These calculated values have been blurred a little, so none is exact

We ran approximate DFT-HSE06 on Sn on In's site next to Sn on In's site in InGaZnO4 (P2/m) (an ordered alloy) and found that its pair binding energy (positive if bound) for EF at the CBM is -0.39 eV.